Learned estimates of DFT results for known or invented materials (not simulated directly)

ML-r2SCAN+rVV10 with HSE06 band edges run on Fm-3m LiI(100)/P3_221 SiO2(01-11) heterostructure, coincidence cell 2 finished: valence band offset E_v(film) − E_v(substrate) = 3.36 eV
ML-GW (G₀W₀@r2SCAN) run on BaNb2F12 [R-3m] finished: estimated VBM–CBM gap = 9.83 eV
ML-r2SCAN+D3 run on amorphous Ge22Ga8Te49O21 (remark: a learned potential made the glass) finished: formation energy E_f = -0.35 eV per atom
ML-r2SCAN with HSE06 band edges run on Be2PN3 [Cmc2_1, #36], substitutional Nd impurity at the Be site (remark: further charges may be stable; 4f levels left out) finished: (0/+) level relative to the valence band maximum = 4.68 eV
ML-r²SCAN run on LiBaAgSiO4 [P-42c] finished: heat of formation = -2.43 eV per atom
ML-r2SCAN+rVV10 with HSE06 band edges run on P63/mmc Ti(10-11) on P42/mnm Bi2MgO6(101) (remark: this method failed a lab check) finished: Schottky barrier Φ_n = -0.89 eV
ML-r²SCAN run on HfZrPdCu [Amm2], (100) surface finished: specific surface energy = 1.83 J/m^2
ML-r²SCAN run on a-HfO2-Y2O3-SiO2-SrO (23.9 mol% SiO2, 22.7 mol% SrO and 13.6 mol% Y2O3, balance HfO2) (remark: a learned potential made the glass) finished: zero-frequency dielectric constant = 13.9
ML-r2SCAN+rVV10 run on 1L-GeS contacted by Y(10-10) finished: unrelaxed W_sep = 5.11 J/m^2
ML-r2SCAN+rVV10 with HSE06 band edges run on Fm-3m HgF2(111)/I-42d CuGaSe2(101) heterostructure finished: valence band offset E_v(film) − E_v(substrate) = -2.09 eV
ML-r2SCAN+rVV10 with HSE06 band edges run on Pnma MoO3(100) on Fm-3m Tl2PtCl6(111) finished: valence band offset E_v(film) − E_v(substrate) = -2.00 eV
ML-r²SCAN run on Li3Al3Ti4GeO16 [P-42m, #111] finished: K_0 = 149 GPa